Machine-learning estimates, not calculations

Pnma YCuS₂(100) with a Fm3̄m YP(100) overlayer was studied in ML-r2SCAN+rVV10 (remark: this method failed a lab check: work of separation), where its separation work equals 0.86 J m⁻².
Within ML-r2SCAN+rVV10, R3̄m NaYS₂(0001) with a P2₁/m Ta₂Se₃(101̄) overlayer (remark: this method failed a lab check: work of separation) is found to have a separation work of 0.3 J m⁻².
Within ML-r2SCAN+rVV10, C2/m Sr₂Ru₃O₁₀(100) with a P6₃/mmc PtSb(101̄0) overlayer is found to have a separation work of 1.05 J m⁻².
R3̄m KYS₂(0001) with an I4/mmm MoSi₂(110) overlayer was studied in ML-r2SCAN+rVV10 (remark: this method failed a lab check: work of separation), where its separation work equals 0.33 J m⁻².